Approximate values: calculated results with some random noise added.

We report the approximate HSE06 + spin-orbit coupling valence band offset (GaP relative to AlAs0.1875P0.8125) for a GaP/AlAs1−xPx (x = 0.8125) heterostructure on Al0.3125Ga0.6875P(001) as 0.56 eV.
With the approximate r2SCAN functional, the ΔE_seg (Si0.5Ge0.5 bulk → interface) for P in place of Ge or Si at the interface of Si0.5Ge0.5 on Si(001) (1.69×10¹⁴ per cm²) (remark: the alloy is an ordered stand-in) works out to -0.1 eV.
For the ΔE_seg (GaSb bulk → interface) of interfacial Ga-site Mn in the InAs/GaSb(001) heterostructure (1.33×10¹⁴/cm²), approximate r2SCAN yields about 0.00 eV.
In this work, the metastable (0/+) defect level above the top of the valence band for an oxygen–vacancy defect pair (O_i–V_Si) in β-silicon nitride (remark: v_Si–O_i(0) can rearrange into a lower defect; v_Si–O_i can rearrange into a lower defect) at the approximate r2SCAN level is about -0.47 eV.
The approximate r2SCAN+rVV10 result for the work of separation W_sep of P4/mmm TaRu(101) on P63/mmc Cr2AlC(10-10) is 3.36 J/m^2.
Within the approximate r2SCAN approximation, the segregation free energy at grain boundaries (ΔF_seg) for the Al impurity in Cu at T = 850 K takes the value -0.11 eV.
Applied to a lanthanum–aluminum defect pair (La_Hf–Al_Hf) in polar orthorhombic hafnium dioxide (Pca2_1, No. 29) (remark: the host may rearrange around Al_Hf–La_Hf(0)), approximate r2SCAN gives the (2-/0) defect level above the top of the valence band as 0.48 eV.
Within the approximate r2SCAN approximation, the segregation free energy at grain boundaries (ΔF_seg) for the Ge impurity in Rh at T = 850 K takes the value -0.72 eV.
Approximate r2SCAN predicts the E_seg per defect for W Σ3(112) GB + C (interstitial, site 1) to be about -2.06 eV.
